Values estimated by a neural network for materials that may not exist:

Cmcm BaPdS2(110) on Pm-3m BaSnO3(100) / ML-r2SCAN+rVV10 (remark: this method failed a lab check) / work of separation per unit area: 1.0 J/m^2
MoSe2(0001) grown on Ba2OTe(001) / ML-r2SCAN+rVV10 (remark: this method failed a lab check) / work of separation per unit area: 0.3 J/m^2